Estimated by a model fitted to DFT

β-Si$_3$N$_4$, Be$_{Si}$–B$_{Si}$ / estimated HSE06 / E$_{bind}$ (B$_{Si}^{×}$ + Be$_{Si}^{×}$ + h⁺ → (B$_{Si}$–Be$_{Si}$)$^{•}$, positive means attraction): 1.1 eV
monoclinic ZrO$_2$, W$_{Zr}$–Ta$_{Zr}$ / ML-predicted HSE06 (remark: shallow levels aren't counted) / double acceptor level (1-/2-) above E$_v$: 5.21 eV
β-Ga$_2$O$_3$ [C2/m, #12], K$_{i}$–F$_{O}$ / ML-predicted HSE06 / E$_{bind}$ (E$_F$ at the CBM, positive means attraction): -0.36 eV
diamond-cubic Ge [Fd$\bar{3}$m, #227], Zn$_{Ge}$–S$_{Ge}$ / estimated HSE06 / E$_{bind}$ (S$_{Ge}^{••}$ + Zn$_{Ge}$′′ → (S$_{Ge}$–Zn$_{Ge}$)$^{×}$, positive means attraction): 1.73 eV
zinc blende Si$_{0.5}$Ge$_{0.5}$, O$_{Ge}$–N$_{Si}$, ordered arrangement of the alloy atoms / ML-HSE06 / E$_{bind}$ (N$_{Si}$′ + O$_{Ge}^{×}$ → (N$_{Si}$–O$_{Ge}$)′, positive means attraction): 1.78 eV
α-SnO [P4/nmm], As on Sn's site next to a vacancy of Sn / ML-estimated HSE06 / E$_{bind}$ (As$_{Sn}^{•}$ + V$_{Sn}$′′ → (As$_{Sn}$–V$_{Sn}$)′, positive means attraction): 0.68 eV
zinc-blende GaP [F-43m], Sr on Ga's site next to interstitial F / ML-HSE06 / E$_{bind}$ (Sr$_{Ga}$′ + F$_{i}^{•}$ → (Sr$_{Ga}$–F$_{i}$)$^{×}$, positive means attraction): 0.96 eV
wurtzite AlN, Fe$_{i}$–Ca$_{Al}$ / surrogate HSE06 (remark: shallow levels aren't counted) / double donor level (2+/1+) above E$_v$: 0.81 eV
hexagonal GaN, Cl$_{N}$–Cl$_{N}$ / ML-HSE06 / E$_{bind}$ (E$_F$ at the VBM, positive means attraction): -1.54 eV
HfZrO4 [Pc], Ta on Hf's site next to interstitial Mn, an ordered alloy / estimated HSE06 / E$_{bind}$ (Ta$_{Hf}$′′′ + Mn$_{i}$′ → (Ta$_{Hf}$–Mn$_{i}$)′′′′, positive means attraction): 0.58 eV
4H-SiC, Cu$_{i}$ diffusion, q = 0 / ML-r2SCAN / migration barrier: 1.31 eV
zinc blende ZnSe, In$_{i}$ diffusion, q = +3 / ML-r2SCAN / migration barrier: 1.19 eV
zinc blende GaAs [F$\bar{4}$3m, #216], Ti$_{Ga}$–Te$_{As}$ / ML-estimated HSE06 / E$_{bind}$ (Te$_{As}^{•}$ + Ti$_{Ga}^{•}$ → (Te$_{As}$–Ti$_{Ga}$)$^{••}$, positive means attraction): -0.31 eV
In2O3 [Ia-3], Re migration by the interstitial mechanism, bixbyite, charge +1 / surrogate r2SCAN / migration barrier: 1.91 eV
diamond cubic Si [Fd-3m], I on Si's site next to interstitial Cl / ML-HSE06 / E$_{bind}$ (I$_{Si}^{•}$ + Cl$_{i}^{•}$ → (I$_{Si}$–Cl$_{i}$)$^{••}$, positive means attraction): 0.81 eV
alpha-quartz SiO$_2$, Y$_{Si}$–Hf$_{Si}$ / ML-estimated HSE06 / E$_{bind}$ (Hf$_{Si}^{×}$ + Y$_{Si}$′ → (Hf$_{Si}$–Y$_{Si}$)′, positive means attraction): -0.07 eV
zinc blende InP, W$_{i}$ diffusion, q = +1 / ML-r2SCAN / migration barrier: 1.09 eV
sphalerite (ZnS), Y$_{Zn}$–Ga$_{Zn}$ / estimated HSE06 / E$_{bind}$ (Ga$_{Zn}^{•}$ + Y$_{Zn}^{•}$ → (Ga$_{Zn}$–Y$_{Zn}$)$^{••}$, positive means attraction): -0.26 eV
cubic BN, Ta$_{B}$–Ga$_{N}$ / surrogate HSE06 / E$_{bind}$ (Ga$_{N}$′ + Ta$_{B}^{•}$ → (Ga$_{N}$–Ta$_{B}$)$^{×}$, positive means attraction): 3.68 eV
rutile GeO2 [P42/mnm], B on Ge's site next to Y on Ge's site / ML-predicted HSE06 (remark: shallow levels aren't counted) / acceptor ionization energy (0/1-): 1.03 eV
rutile SnO$_2$, Sn$_{i}$–Li$_{i}$ / ML-HSE06 (remark: shallow levels aren't counted) / double donor level (2+/1+) above E$_v$: 2.63 eV
wurtzite ZnO [P63mc], C on Zn's site next to Si on Zn's site / ML-estimated HSE06 (remark: shallow levels aren't counted) / double donor level (2+/1+) above E$_v$: 2.32 eV
monoclinic HfO2 [P21/c], Sc on Hf's site next to interstitial N / ML-HSE06 (remark: shallow levels aren't counted) / transition level (2-/4-) below E$_c$: 1.75 eV
cubic Y$_2$O$_3$ [Ia$\bar{3}$, #206], N$_{i}$–C$_{O}$ / surrogate HSE06 (remark: shallow levels aren't counted) / triple acceptor level (2-/3-) above E$_v$: 4.7 eV